Properties predicted by machine learning for real and hypothetical materials (not simulated directly):

ML-r2SCAN run on Cr2LuO8Pa in I-4m2 finished: electron band mass = 4 m₀